Crystal	Space group	Case	Method	Result
ZnCu2O3	Pmmn	(110) surface	ML-DFT-r2SCAN	predicted surface electronic gap 0.53 eV
AlCo$_{4}$Si$_{3}$	P4/mmm	-	ML-DFT-r2SCAN	K 230 GPa
IrRe$_{4}$MnO$_{12}$	C2	-	ML-DFT-r2SCAN	max. atomic moment 4.1 Bohr magnetons
AgGa$_{6}$YCa$_{4}$Te$_{3}$Se$_{12}$	P2$_{1}$/m	-	ML-r²SCAN+rVV10	maximum phonon gap 12 cm^-1